Approximate values from a learned model for materials that may not exist (not calculations)

film of NiAl (110) on monoclinic tungsten trioxide-structured WO3 (001) by ML-r2SCAN+rVV10 -> interfacial spacing d 1.45 Å